These calculated values have been blurred a little, so none is exact

| crystal | symmetry | system | method | remark | result |
|---|---|---|---|---|---|
| diamond cubic Si | - | substitutional indium on the silicon sublattice paired with a cobalt interstitial | approximate HSE06 | - | binding energy (positive if they attract) (Fermi level at the valence band's top) 0.17 eV |
| monoclinic ZrO2 | - | Ca on Zr's site next to Cl on O's site | approximate HSE06 | - | association energy for Ca_Zr(-2) + Cl_O(+1) → Ca_Zr–Cl_O(-1) 1.07 eV |
| monoclinic HfO2 | P21/c | interstitial oxygen beside tin on the hafnium site | approximate HSE06 | - | fixed-charge binding energy for Sn_Hf(0) + O_i(+1) → Sn_Hf–O_i(+1) 0.2 eV |
| 4H-SiC | P63mc | N at an interstitial site as a nearest neighbour of substitutional N on the C site | approximate HSE06 | N_i can rearrange into a lower defect | Fermi-level-dependent binding energy at the valence band's top -0.51 eV |
| zinc-blende GaAs | - | In substituting for Ga with one Ga atom in place of a host As atom as its nearest neighbour | approximate HSE06 | - | neutral binding energy 0.52 eV |
| wurtzite GaN | - | cadmium on the gallium site paired with a scandium atom occupying a gallium site | approximate HSE06 | - | binding energy of the pair in charge state 0 0.01 eV |
| Hf0.5Zr0.5O2 in hafnia's polar orthorhombic form, with Hf and Zr in alternate (001) planes | - | interstitial O next to interstitial O | approximate HSE06 | - | E_B (neutral) -0.03 eV |
| sapphire (Al2O3) | - | Hf at a site normally held by Al with one F atom in place of a host O atom as its nearest neighbour | approximate HSE06 | some electrons of F_O–Hf_Al(-4) may be the host's own; some electrons of Hf_Al(-2) may be the host's own | binding energy (positive if they attract) (F_O(-1) + Hf_Al(-2) + e⁻ → F_O–Hf_Al(-4)) 2.67 eV |
| hexagonal La2O3 | P-3m1 | nearest-neighbor pair of strontium replacing a lanthanum atom and aluminum on the lanthanum site | approximate HSE06 | the host may rearrange around Al_La–Sr_La(+1) | pair binding energy (Al_La(+1) + Sr_La(0) → Al_La–Sr_La(+1)) 0.16 eV |
| cuprite (Cu2O) | - | Cl substituting for O paired with the Na-on-Cu substitution at nearest-neighbour distance | approximate HSE06 | - | energy gain upon Cl_O(+1) + Na_Cu(0) → Cl_O–Na_Cu(+1) 0.51 eV |
| rock-salt MgO | - | H interstitial adjacent to interstitial H | approximate HSE06 | - | binding energy for all-neutral constituents 3.84 eV |